Predictions of a model fitted to DFT for materials that may not exist

With ML-r2SCAN and HSE06, we obtain for Zn2CuAsPO8 (P-1) a static dielectric constant κ of 8.1.
With ML-r2SCAN0, we obtain for triclinic Cu1 O11 Sc5 Si1 Sr1 (P-1) a static dielectric constant κ of 15.2.
With ML-r2SCAN+rVV10, we obtain for BaMgSiS4 (Ama2) a static dielectric constant κ of 8.0.
Calculations on NdAgO2 (R-3m) with ML-r2SCAN yield a static dielectric constant κ of 10.9.
Calculations on triclinic Bi3 Mo2 O9 V1 (P-1) with ML-r2SCAN+U and HSE06 yield a static dielectric constant κ of 41.3.
Calculations on orthorhombic Al1 Bi1 Se5 Sr2 (Cmc2₁) with ML-r2SCAN and r2SCAN+rVV10 yield a static dielectric constant κ of 21.2.
Calculations on orthorhombic Mg2 O20 Sr3 Y10 (Pnma) with ML-r2SCAN yield a static dielectric constant κ of 17.1.
With ML-r2SCAN, we obtain for rhombohedral Na2 Pb1 Se3 (R-3) a static dielectric constant κ of 18.7.
Calculations on Mg2Zr2(TeO6)(BO3)2 (R3) with ML-r2SCAN yield a static dielectric constant κ of 12.7.
Calculations on Cs4CaMg3F12 (R-3m) with ML-r2SCAN+U and HSE06 yield a static dielectric constant κ of 7.0.
Calculations on tetragonal Ca1 O4 Ti1 (I4₁md) with ML-r2SCAN+U and HSE06 yield a static dielectric constant κ of 36.8.
With ML-r2SCAN+U+rVV10 and HSE06, we obtain for rhombohedral Ag1 Cl6 Mn1 Rb3 (R-3c) a static dielectric constant κ of 6.6.
With ML-r2SCAN and r2SCAN+rVV10, we obtain for orthorhombic CaCl₂ (calcium chloride) (Pnnm) a static dielectric constant κ of 5.97.
Calculations on monoclinic Fe5 O8 (P2₁/c) with ML-r2SCANh yield a static dielectric constant κ of 23.8.
Calculations on monoclinic Lu7 O20 Sn4 Y1 (C2/m) with ML-r2SCAN yield a static dielectric constant κ of 14.4.
Calculations on BaSr8Ta4O26 (P-1) with ML-r2SCAN yield a static dielectric constant κ of 15.4.
Calculations on trigonal Mg1 O6 Rb2 (P-31m) with ML-r2SCAN yield a static dielectric constant κ of 6.48.
Calculations on triclinic Ba14 O20 S4 Sn1 Ti1 (P1) with ML-r2SCANh yield a static dielectric constant κ of 18.4.
With ML-r2SCAN, we obtain for trigonal AgGaS₂ (silver thiogallate) (P3m1) a static dielectric constant κ of 23.0.
With ML-r2SCAN and r2SCAN+rVV10, we obtain for KCu7S4 (P1) a static dielectric constant κ of 15.0.
Calculations on Ba3Mn2BiSe2O15 (P312) with ML-r2SCAN+U yield a static dielectric constant κ of 14.0.
With ML-r2SCAN, we obtain for monoclinic B3 O8 Si1 Y1 (C2/c) a static dielectric constant κ of 9.4.
Calculations on rhombohedral B6 Ba2 Co1 O12 (R-3) with ML-r2SCAN+U and HSE06 yield a static dielectric constant κ of 7.5.
With ML-PBEsol+U, we obtain for cubic In2 O5 Si2 (Fm-3m) a static dielectric constant κ of 15.2.
With ML-r2SCAN and r2SCAN+rVV10, we obtain for orthorhombic Al5 As15 Ba9 In4 (Cmce) a static dielectric constant κ of 18.6.
With ML-r2SCAN, we obtain for orthorhombic N3 W1 Y1 (Ama2) a static dielectric constant κ of 18.7.
With ML-r2SCAN+U and HSE06, we obtain for monoclinic I1 Na1 Ni2 O6 (Cc) a static dielectric constant κ of 8.5.
With ML-PBEsol+U, we obtain for monoclinic YI₃ (yttrium(III) iodide) (P2₁/m) a static dielectric constant κ of 7.3.
With ML-r2SCAN and r2SCAN+rVV10, we obtain for hexagonal B2 Mo3 S9 (P-62m) a static dielectric constant κ of 8.9.
With ML-r2SCAN, we obtain for KZnP3O9 (R3) a static dielectric constant κ of 5.90.
Calculations on monoclinic ordered MgSiSb₁.₅P₀.₅ (C2) with ML-r2SCANh yield a static dielectric constant κ of 11.4.
Calculations on orthorhombic N3 P1 Sn1 (I2₁2₁2₁) with ML-HSE06 yield a static dielectric constant κ of 10.7.